Please note that all values here are machine-learned estimates of the indicated method's results, not actual calculations or measurements. Some random noise has been added.

The defect-defect binding energy that ML-estimated HSE06 assigns to a single P atom replacing Ge in the first coordination shell of Cr at an interstitial site in germanium (remark: all defects neutral) is about 0.3 eV.
Using ML-estimated r2SCAN+rVV10, we find that the interfacial work of separation (both surfaces relaxed, impurity retained by the one that binds it more strongly) for the interface between Cu(001) and ruthenium diboride-type RuB2(110) containing an amount of Cr equivalent to 0.57 ML (remark: this method has passed no lab check, and failed one on pairs that react) is 4.1 J/m2.
Within ML-estimated r2SCAN, the dopant segregation energy (positive if the dopant prefers the semiconductor interior to every interface site) for a single W interstitial at an interface site in the Al/Ge(001) stack (remark: an idealized interface) comes to -4.0 eV.
The ML-estimated HSE06 prediction for the binding energy (neutral pair relative to its separate neutral parts, positive if bound) of Br at a site normally held by S in the first coordination shell of the V_Mo defect in bulk 2H-MoS2 is 1.7 eV.
We consider P substituting for Ge at the junction of Pd (fcc) and Ge(001) (remark: an idealized interface), for which the ML-estimated r2SCAN minimum segregation energy (interface minus semiconductor interior, at the most favourable site) is about -0.86 eV.
System: an interface holding a sheet density of 1.4e15 Cl atoms per cm² between Au(111) and B-type pentoxide-type Nb2O5(111) (remark: not checked against measurements); functional: ML-estimated r2SCAN; relaxed adhesion energy (work per area to split the interface, minimized over which surface keeps the impurity): 0.13 J/m².
With the ML-estimated HSE06 functional, the binding energy (separated minus paired, all defects neutral) for SiGe, ordered as zinc blende (the real alloy is random) with an extra Hf atom between lattice sites sitting right next to one vanadium atom in an interstitial position works out to about 1.6 eV.
